# Approximate values from a learned model for real and hypothetical materials

When the AuRu (110) surface in Pm-3m is calculated with ML-DFT (r2SCAN), the DFT-r2SCAN CO adsorption energy is -1.92 eV.

We ran ML-RPBE on the Sc2B3C2 (100) surface in Cmmm and found that its adsorption energy of CO calculated with the RPBE functional is -1.80 eV.

When the La3Rh2In3 (11-21) surface in P-62m is calculated with ML-RPBE, the adsorption energy of atomic sulfur at the GGA-RPBE level is -2.28 eV.

We ran ML-RPBE on the Ca2Ru3Ga (0001) surface in R-3m and found that its adsorption energy of atomic hydrogen at the GGA-RPBE level is -0.63 eV.